These calculated values have been blurred a little, so none is exact.

Density functional theory with approximate HSE06 puts the complex binding energy for neutral defects (energy cost of separating the pair) for an oxygen-on-nitrogen antisite defect next to a silicon-site vacancy in Si₂N₂O (Cmc2₁) (remark: O_N–v_Si can rearrange into a lower defect; v_Si can rearrange into a lower defect) at 4.5 eV.
If approximate HSE06 is used for titanium replacing hafnium next to zirconium replacing hafnium in m-HfO₂, the resulting complex binding energy for neutral defects (energy cost of separating the pair) is 0.0 eV.
The approximate HSE06 number for the complex binding energy for neutral defects (energy cost of separating the pair) of Mn on Ga's site next to interstitial Ga in wurtzite GaN (P63mc) (remark: Mn_Ga–Ga_i(+1) has rearranged away from the named sites) is 3.41 eV.
The approximate HSE06 functional places the complex binding energy for neutral defects (energy cost of separating the pair) for lanthanum replacing calcium next to oxygen replacing fluorine in alpha-CaF₂ at 5.7 eV.
[approximate HSE06] The complex binding energy for neutral defects (energy cost of separating the pair) for sodium replacing zinc next to a sulfur-site vacancy in cubic ZnS is about 2.6 eV.
This section concerns carbon replacing nitrogen next to hydrogen at an interstitial site in GaN, whose complex binding energy for neutral defects (energy cost of separating the pair) in approximate HSE06 is about 3.4 eV.
Turning to B on Si's site next to S on Si's site in diamond cubic Si (Fd-3m), the approximate HSE06 complex binding energy for neutral defects (energy cost of separating the pair) amounts to 1.27 eV.
For sulfur replacing oxygen next to sulfur replacing oxygen in ZnO, the approximate HSE06 complex binding energy for neutral defects (energy cost of separating the pair) is 0.46 eV.
